Properties predicted by machine learning for possibly hypothetical materials (not first-principles results):

ML-r2SCAN meta-GGA run on monoclinic Pb2As2S6(0 1 0) surface [#14] finished: surface energy per unit area = 0.21 J/m²